Neural-network predictions.

- Al0.125Ga0.875P0.625Sb0.375/ZnS0.375Se0.625 on GaAs(001): ML-HSE06+SOC (remark: this method failed a lab check) conduction-band offset (ZnS₀.₃₇₅Se₀.₆₂₅ minus Al₀.₁₂₅Ga₀.₈₇₅P₀.₆₂₅Sb₀.₃₇₅) -0.23 eV
- GeNb₃N₄ in R-3m: ML-DFT-HSE06 estimated band gap 0.00 eV
- Al₃Ru₄Si in R-3m: ML-DFT-r2SCAN Drude plasma energy ħΩ_p 6.64 eV
- Pa-3 RuTe2(111) on P63/mmc BN(0001): ML-r2SCAN+rVV10 with HSE06 band edges valence-band offset (RuTe₂ minus BN) 0.95 eV